Estimates for ideal, clean interfaces

formula  method  remark  W_sep [J/m^2]
Cmcm NbB(111) on Fm-3m Pb(100)  ML-estimated r²SCAN+rVV10  -  1.9
film of Fm3̄m Cu(111) on I4/mmm Pr₂O₂Te(101)  ML-estimated r²SCAN+rVV10  this method failed a lab check: work of separation  0.9
film of Pm3̄m Pd₃Sn(100) on Pm3̄m NdHg(100)  ML-estimated r²SCAN+rVV10  -  4
film of Fd3̄m LuIr₂(100) on P4/nmm ZrSiSe(001)  ML-estimated r²SCAN+rVV10  -  1.6
Fddd TiGe2(111) on Pm-3m PrMg(100)  ML-estimated r²SCAN+rVV10  -  2.5
Fd-3m LiZn(100) on P6/mmm MgB2(10-11)  ML-estimated r²SCAN+rVV10  -  1.9
film of Fd3̄m LiGa(111) on R3̄m PtCoO₂(0001)  ML-estimated r²SCAN+rVV10  -  3.9
film of Cmcm ZrSi(010) on Pnma Sb₂S₃(100)  ML-estimated r²SCAN+rVV10  this method failed a lab check: work of separation  1.1
film of Pm3̄m SmRh(100) on P4₂/mnm SnO₂(101)  ML-estimated r²SCAN+rVV10  this method failed a lab check: work of separation  3.9
film of Fm3̄m ThSe(100) on Pm3̄m CsHgF₃(100)  ML-estimated r²SCAN+rVV10  this method failed a lab check: work of separation  4.2
Sr(001) on LiGaO2(010) (β-NaFeO2 structure)  ML-estimated r²SCAN+rVV10  this method failed a lab check: a work of adhesion's change between two substrates  1.6
Rh(001) in contact with N-terminated Ta₂N(1̄21̄1)  ML-estimated r²SCAN+rVV10  this method has passed no lab check, and failed one on pairs that react  4.9
film of Pnna BiNbO₄(010) on Pnnm OsP₂(010)  ML-estimated r²SCAN+rVV10  -  0.9
film of P4/mmm PdHg(101) on Pmn2₁ Cu₂HgSiS₄(010)  ML-estimated r²SCAN+rVV10  this method failed a lab check: work of separation  0.8
film of Cmmm Ta₅B₆(010) on Ccce AuSn₄(110)  ML-estimated r²SCAN+rVV10  -  2.8
film of Fm3̄m Au(111) on P6₃/mmc Ti(0001)  ML-estimated r²SCAN+rVV10  -  4.5
film of Cmc2₁ ZrGeTe₄(010) on F4̄3m HfPdSn(110)  ML-estimated r²SCAN+rVV10  -  1.2
film of P6₃/mmc RhTe(101̄0) on R3̄m Ba₃V₂O₈(0001)  ML-estimated r²SCAN+rVV10  this method failed a lab check: work of separation  0.3
I-42d CuGaSe2(110) on F-43m CdTe(110)  ML-estimated r²SCAN+rVV10  -  0.2
film of P6/mmm TaB₂(101̄2) on Fm3̄m YP(100)  ML-estimated r²SCAN+rVV10  -  2
film of Pm3̄m KZnF₃(110) on P4₂/mnm SnO₂(110)  ML-estimated r²SCAN+rVV10  -  1.4
film of P6₃/mmc Os(0001) on P6₃/mcm Y₅Ge₃(0001)  ML-estimated r²SCAN+rVV10  -  3.6
film of P6/mmm YGa₂(112̄0) on Fm3̄m Pd(111)  ML-estimated r²SCAN+rVV10  -  4.1
film of P6₃/mmc Mg(0001) on P4/nmm InBi(102)  ML-estimated r²SCAN+rVV10  -  0.8
R-3m Bi4Se3(0001) on I4/mmm Bi2O2Se(101)  ML-estimated r²SCAN+rVV10  this method failed a lab check: work of separation  0.4
film of Pm3̄m BaZrO₃(110) on Fm3̄m CaS(100)  ML-estimated r²SCAN+rVV10  -  0.8
film of Pm3̄m HoHg(100) on Im3̄m Mo(100)  ML-estimated r²SCAN+rVV10  -  3.7
film of P6₃/mcm Zr₅Si₃(101̄0) on I4/mcm Cr₅B₃(001)  ML-estimated r²SCAN+rVV10  -  5
film of P3̄m1 Ni₂In₃(101̄0) on P6₃/mmc AlTi₄N₃(0001)  ML-estimated r²SCAN+rVV10  -  4
Pm-3m Sr3SnO(110) on Ia-3 Lu2O3(110)  ML-estimated r²SCAN+rVV10  this method failed a lab check: work of separation  1.2
film of Fm3̄m Rh(111) on P2₁/m V₂O₅(001)  ML-estimated r²SCAN+rVV10  this method failed a lab check: work of separation  1.1
film of Pm3̄m VRh₃(110) on Fm3̄m ThO₂(110)  ML-estimated r²SCAN+rVV10  this method failed a lab check: work of separation  2.4